Rough figures, taken from calculations and perturbed at random.

We report the approximate DFT-HSE06 binding energy (positive if they attract) (between neutral defects) for an oxygen–magnesium defect pair (O_As–Mg_Ga) in zinc-blende GaAs (F-43m, No. 216) as about 1.99 eV.
Property: segregation energy from the bulk; system: an amorphous Ti0.50Si0.50 contact on Si (sample 11) with In in place of the Si atom at site 1 in the film (adjacent to 6 Ti and 2 Si); approximate HSE06+SOC value: about -0.81 eV.
Method: approximate DFT-HSE06; property: binding energy (positive if they attract) (Fermi level at the conduction band's bottom); structure: a carbon–silicon defect pair (C_i–Si_C) in 4H-SiC; value: -0.1 eV.
With the approximate DFT-HSE06 functional, the transition level above valence band (+1/0) for a vacancy–phosphorus defect pair (V_Si–P_Si) in zircon (ZrSiO4) (remark: P_Si–v_Si(+1) can rearrange into a lower defect; the host may rearrange around P_Si–v_Si(+1); P_Si–v_Si can rearrange into a lower defect) works out to about 2.28 eV.
With approximate HSE06+SOC, the electron barrier from the first layer into the second for AlAsSb (37.5% Sb)/In0.875Al0.125As0.75P0.25, (001) orientation, at the in-plane lattice constant of InP is -0.8 eV.
Property: hole barrier; system: Mo2N(001)/FeGa3(001) (remark: this method failed a lab check: a barrier's change between two metals on one substrate); approximate r²SCAN+rVV10 with HSE06 band edges value: about 0.97 eV.
When the Ir(111)–1L α-In2Se3 (octahedral In down) interface (remark: the sheet didn't stay whole) is treated with approximate r²SCAN+rVV10, the unrelaxed work of separation is 1.1 J/m².
The approximate DFT-r2SCAN prediction for the segregation energy (from the interior of Si) of Se_Ge or Se_Si at the Ge/Si(001) interface (incorporated dose: 0.84x10^14 at/cm2) is about 0.09 eV.
Based on approximate r²SCAN+rVV10 with HSE06 band edges, the conduction offset (film less substrate) for Te(10-10) grown on PbSe(110) is estimated at about -0.1 eV.
For reference, the approximate r²SCAN (VASP, relaxed) shift of the electron barrier for sample 3 of silicon contacted by amorphous Ti0.33Si0.67 with the Si atom at site 2 of plane 1 (adjacent to 1 Ti and 4 Si) replaced by S is about -0.40 eV.
Approximate DFT-r2SCAN free energy of segregation to grain boundaries for Hg in Ta at 450 K: -0.18 eV.
For a titanium–magnesium defect pair (Ti_Si–Mg_Si) in 4H-SiC (P63mc, No. 186), approximate DFT-HSE06 gives the transition level above valence band (-1/-2) as about 1.55 eV.
System: a fluorine–magnesium defect pair (F_i–Mg_Si) in alpha-quartz SiO2 (remark: Mg_Si–F_i(-3) may not be converged; Mg_Si–F_i can rearrange into a lower defect); functional: approximate PBE0; transition level above valence band (-2/-3): 4.95 eV.
Going by approximate DFT-r2SCAN, the partition energy (inside Si0.5Ge0.5 less inside Si) for Tl in place of Ge or Si at the interface of Si0.5Ge0.5 on Si(110) (1.19×10¹⁴ per cm²) (remark: the alloy is an ordered stand-in) should be about -0.2 eV.
Q: What is the approximate DFT-HSE06 transition level below conduction band (+3/+1) for a vacancy–titanium defect pair (V_N–Ti_Si) in β-Si3N4? A: 5.39 eV.
We consider ScPO4(100) grown on Si(111), for which the approximate r²SCAN+rVV10 with HSE06 band edges conduction offset (film less substrate) is about 0.46 eV.
The approximate r²SCAN+rVV10 with HSE06 band edges data give the electron barrier for Im-3m Nb(100) on Pnma Sr3SiO(010) (remark: this method failed a lab check: a barrier's change between two metals on one substrate) as 0.61 eV.
